Crystal	Space group	System	Theory	Remark	Trap level E_t − E_v (+1/0) [eV]
RhOF	R-3	interstitial H	ML-DD-RSH-CAM	further charges may be stable	2.17
CaO	Fm-3m	Mg on Ca's site	ML-r2SCAN with HSE06 band edges	further charges may be stable	0.28
WCaSr2O6	P2_1/c	substitutional La impurity at the Ca site	ML-r2SCAN with HSE06 band edges	further charges may be stable	4.07
Y2Li6K3P15	P-31c	Y vacancy	ML-r2SCAN with HSE06 band edges	further charges may be stable	0.59
ZnAg4Si2S7	Cc	Zn antisite on the Ag site	ML-HSE	further charges may be stable	2.53
Ba5Sb4	Cmce	Te on Sb's site	ML-r2SCAN+rVV10 with HSE06 band edges	further charges may be stable	0.38
FeSe2	Pnnm	substitutional F impurity at the Se site	ML-r2SCAN with HSE06 band edges	further charges may be stable	0.38
TiRb2O3	Cmcm	substitutional Sr impurity at the Rb site	ML-r2SCAN with HSE06 band edges	further charges may be stable	4.45
CaSrSe2	P4/nmm	substitutional Ho impurity at the Ca site	ML-DD-RSH-CAM	further charges may be stable; 4f levels left out	3.52
WSc2O6	P4_2/mnm	substitutional Te impurity at the O site	ML-r2SCAN with HSE06 band edges	further charges may be stable	2.36
GaBa3N3	P6_3/m	substitutional O impurity at the N site	ML-r2SCAN with HSE06 band edges	further charges may be stable	1.11
post-aragonite BaCO3	-	H interstitial defect	ML-HSE	further charges may be stable	3.59
Mg2SrAs2	P-3m1	substitutional O impurity at the As site	ML-HSE	further charges may be stable	1.58
Zn3MgO4	Cm	H interstitial defect	ML-DD-RSH-CAM	further charges may be stable	4.48
CaC2	I4/mmm	H interstitial defect	ML-r2SCAN with HSE06 band edges	further charges may be stable	2.60
MnY2S4	Cmc2_1	S vacancy	ML-DD-RSH-CAM	further charges may be stable	2.20
Al7GaO12	R-3	substitutional Si impurity at the Ga site	ML-HSE	further charges may be stable	6.80
BiScO3	R-3	Bi vacancy	ML-r2SCAN with HSE06 band edges	further charges may be stable	0.79
Fe3GaN4	P-43m	N antisite on the Ga site	ML-DD-RSH-CAM	further charges may be stable	1.50
Y2Sr2Se5	Pnnm	substitutional Ti impurity at the Y site	ML-r2SCAN with HSE06 band edges	further charges may be stable	1.05
Al14Ca11O32	C2	substitutional Si impurity at the Al site	ML-r2SCAN with HSE06 band edges	further charges may be stable	4.76
Be6Ti2Ce3N10	Pbcn	N vacancy	ML-HSE	further charges may be stable	1.08
MgAgF3	Pm-3m	substitutional La impurity at the F site	ML-r2SCAN with HSE06 band edges	further charges may be stable	3.27
AgMgPO4	I-4	O vacancy	ML-DD-RSH-CAM	further charges may be stable	2.61
HfSe2	P-3m1	Cl on Se's site	ML-DD-RSH-CAM	further charges may be stable	1.20
BeCd4Se5	I-4	substitutional Au impurity at the Cd site	ML-r2SCAN+rVV10 with HSE06 band edges	further charges may be stable	0.28
In8SbP7	F-43m	Sb antisite on the P site	ML-r2SCAN with HSE06 band edges	further charges may be stable	0.01
In4CdSb4Se	R3m	substitutional Sn impurity at the In site	ML-DD-RSH-CAM	further charges may be stable	0.39
In5AgSe8	P-42m	Ag interstitial	ML-HSE	further charges may be stable	1.18
RbSn2P3O12	R-3	substitutional Cl impurity at the O site	ML-r2SCAN with HSE06 band edges	further charges may be stable	4.57
CdCu2GeSe2S2	C2	substitutional vanadium impurity at the Cu site	ML-r2SCAN with HSE06 band edges	further charges may be stable	1.19
RhSbS3	Pnma	F on S's site	ML-r2SCAN with HSE06 band edges	further charges may be stable	0.94